## hexagonal Y6Ba2RaO12 (No. 174)
ML-DFT-r2SCAN results
directionally averaged lattice thermal conductivity κl at 300 K for a monoisotopic composition (Peierls–Boltzmann equation, r2SCAN): 3.3 W m-1 K-1